Machine-learning estimates for known or invented materials (not simulated directly)

Task: estimate the ML-r2SCAN result for a dilute Bi impurity in wolfram (W) in Pm-3n.
Answer: heat of solution from its element 3.9 eV